# Neural-network predictions for materials that may not exist (not calculations)

## La3NiWO6S3 (P63/m), (10-11) surface
ML-RPBE results
OH adsorption energy (RPBE): 0.01 eV

## (100)-oriented monoclinic C17H17NO4Zn surface (No. 5)
an ML model of the study of adsorption in HSE06+D4 (starting from r2SCAN's structures) results
energy of adsorption of OH from the D4-corrected HSE06 hybrid functional: 1.31 eV